Surrogate-model predictions

- α-quartz GeO<sub>2</sub>, complex formed by antisite Ge on the O sublattice and Na at an interstitial site: ML-predicted hybrid DFT (HSE06) binding energy (positive if bound) for neutral pair from neutral constituents 2.54 eV
- polar orthorhombic HfO<sub>2</sub> (Pca2<sub>1</sub>), Va<sub>O</sub>-mediated Se<sub>O</sub> diffusion, doubly negative: estimated hybrid DFT (HSE06) migration barrier 3.46 eV
- wurtzite GaN (P6<sub>3</sub>mc), Va<sub>Ga</sub>-mediated Na<sub>Ga</sub> diffusion, net charge -5: ML-predicted DFT (r2SCAN) migration barrier 2.19 eV
- anatase TiO<sub>2</sub>, complex formed by a F-for-O substitution and K at an interstitial site: ML-hybrid DFT (HSE06) binding energy (positive if bound) for neutral pair from neutral constituents -0.09 eV
- wurtzite AlN, complex formed by a Zn-for-Al substitution and Na at an interstitial site: ML-estimated hybrid DFT (HSE06) binding energy (positive if bound) for Zn<sub>Al</sub> (q = -1) + Na<sub>i</sub> (q = +1) -> (Zn<sub>Al</sub>–Na<sub>i</sub>) (q = 0) 0.87 eV
- A-La<sub>2</sub>O<sub>3</sub>, complex formed by a Fe-for-La substitution and a S-for-O substitution: estimated hybrid DFT (HSE06) binding energy (positive if bound) for Fe<sub>La</sub> (q = +2) + S<sub>O</sub> (q = +6) -> (Fe<sub>La</sub>–S<sub>O</sub>) (q = +8) 0.85 eV
- periclase (MgO), complex formed by a Be-for-Mg substitution and a Ga-for-Mg substitution: ML-estimated hybrid DFT (HSE06) binding energy (positive if bound) for neutral pair from neutral constituents 0.48 eV
- diamond cubic Si, complex formed by S on a lattice site and Co at an interstitial site: surrogate hybrid DFT (HSE06) binding energy (positive if bound) for neutral pair from neutral constituents 0.98 eV
- orthorhombic NiSi (Pnma), Va<sub>Ni</sub>-mediated Ge<sub>Ni</sub> diffusion: surrogate DFT (r2SCAN) migration barrier 2.3 eV
- Si2N2O (Cmc21), C on O's site next to interstitial Mn: estimated hybrid DFT (HSE06) (remark: shallow levels aren't counted) acceptor ionization energy (1-/0) 4.04 eV
- rutile SnO<sub>2</sub>, complex formed by a Mn-for-Sn substitution and a Nb-for-Sn substitution: surrogate hybrid DFT (HSE06) binding energy (positive if bound) for Mn<sub>Sn</sub> (q = 0) + Nb<sub>Sn</sub> (q = +1) -> (Mn<sub>Sn</sub>–Nb<sub>Sn</sub>) (q = +1) 0.24 eV
- zinc blende SiGe (F-43m), complex formed by a P-for-Si substitution and a Se-for-Si substitution, an ordered alloy: ML-predicted hybrid DFT (HSE06) (remark: shallow levels aren't counted) transition level ε(0/1+) measured from the VBM 1.02 eV
- 2H-WSe<sub>2</sub>, complex formed by a Si-for-Se substitution and a Sr-for-W substitution: ML-hybrid DFT (HSE06) binding energy (positive if bound) for Si<sub>Se</sub> (q = -1) + Sr<sub>W</sub> (q = -1) -> (Si<sub>Se</sub>–Sr<sub>W</sub>) (q = -2) 0.6 eV
- GaP (F-43m), Si migration by the vacancy mechanism, zinc-blende, on Ga's site, paired with a vacancy of Ga, charge -2: ML-estimated hybrid DFT (HSE06) migration barrier 2.61 eV
- InGaZnO<sub>4</sub> (P2/m), complex formed by a F-for-O substitution and a Ta-for-Ga substitution, an ordered alloy: surrogate hybrid DFT (HSE06) binding energy (positive if bound) for Fermi level in the middle of the gap -0.74 eV
- HfSiO<sub>4</sub> (I4<sub>1</sub>/amd), complex formed by a Ni-for-Hf substitution and Co at an interstitial site: ML-predicted hybrid DFT (HSE06) binding energy (positive if bound) for Fermi level at the valence band maximum 0.54 eV
- zinc blende ZnSe (F-43m), complex formed by a Cl-for-Se substitution and a Si-for-Se substitution: ML-hybrid DFT (HSE06) binding energy (positive if bound) for Cl<sub>Se</sub> (q = +1) + Si<sub>Se</sub> (q = 0) -> (Cl<sub>Se</sub>–Si<sub>Se</sub>) (q = +1) 0.25 eV
- alpha-Ge, complex formed by S on a lattice site and Zn on a lattice site: surrogate hybrid DFT (HSE06) binding energy (positive if bound) for S<sub>Ge</sub> (q = +2) + Zn<sub>Ge</sub> (q = -2) -> (S<sub>Ge</sub>–Zn<sub>Ge</sub>) (q = 0) 1.73 eV
- h-BN (P63/mmc), Al on B's site next to interstitial Ni: ML-estimated hybrid DFT (HSE06) binding energy (positive if bound) for Al<sub>B</sub> (q = -2) + Ni<sub>i</sub> (q = 0) -> (Al<sub>B</sub>–Ni<sub>i</sub>) (q = -2) 1.34 eV
- tetragonal SrTiO3 (I4/mcm), B on Ti's site next to Fe on Ti's site: ML-predicted hybrid DFT (HSE06) (remark: shallow levels aren't counted) transition level ε(2-/1-) measured from the VBM 0.97 eV
- 4H-SiC, complex formed by a Ga-for-Si substitution and a vanadium-for-Si substitution: surrogate hybrid DFT (HSE06) (remark: shallow levels aren't counted) transition level ε(2-/1-) measured down from the CBM 0.58 eV
- m-ZrO<sub>2</sub>, complex formed by a P-for-O substitution and H at an interstitial site: surrogate hybrid DFT (HSE06) binding energy (positive if bound) for Fermi level at the host's own trapped hole's level -0.79 eV
- AlAs (F-43m), C migration by the interstitial mechanism, zinc-blende, charge -1: ML-predicted DFT (r2SCAN) migration barrier 1.01 eV
- alpha-SnO, complex formed by an Al-for-Sn substitution and a K-for-Sn substitution: surrogate hybrid DFT (HSE06) binding energy (positive if bound) for neutral pair from neutral constituents 0.8 eV
- alpha-Al<sub>2</sub>O<sub>3</sub>, complex formed by a Ga-for-O substitution and a P-for-Al substitution: ML-predicted hybrid DFT (HSE06) (remark: shallow levels aren't counted) transition level ε(2+/3+) measured from the VBM 2.48 eV
- β-Ga<sub>2</sub>O<sub>3</sub> (C2/m), complex formed by an As-for-O substitution and Li at an interstitial site: surrogate hybrid DFT (HSE06) binding energy (positive if bound) for neutral pair from neutral constituents 2.16 eV
- cubic Sc<sub>2</sub>O<sub>3</sub> (Ia-3), complex formed by a C-for-O substitution and H at an interstitial site: surrogate hybrid DFT (HSE06) binding energy (positive if bound) for Fermi level at the conduction band minimum -0.39 eV
- β-Si<sub>3</sub>N<sub>4</sub>, complex formed by a Sn-for-Si substitution and a Zn-for-Si substitution: surrogate hybrid DFT (HSE06) binding energy (positive if bound) for Fermi level at the valence band maximum 0.22 eV
- bixbyite Y<sub>2</sub>O<sub>3</sub>, complex formed by a Ca-for-Y substitution and a P-for-O substitution: estimated hybrid DFT (HSE06) binding energy (positive if bound) for Ca<sub>Y</sub> (q = -1) + P<sub>O</sub> (q = -1) -> (Ca<sub>Y</sub>–P<sub>O</sub>) (q = -2) -0.18 eV
- zinc blende InP, complex formed by a Ga-for-P substitution and C at an interstitial site: ML-estimated hybrid DFT (HSE06) binding energy (positive if bound) for Ga<sub>P</sub> (q = -1) + C<sub>i</sub> (q = 0) -> (Ga<sub>P</sub>–C<sub>i</sub>) (q = -1) 1.13 eV
- rhombohedral LaAlO<sub>3</sub> (R-3c), migration of the H interstitial, singly positive: ML-DFT (r2SCAN) migration barrier 0.51 eV
- B4 ZnO, complex formed by a Ga-for-O substitution and a Si-for-Zn substitution: ML-estimated hybrid DFT (HSE06) binding energy (positive if bound) for neutral pair from neutral constituents 3.24 eV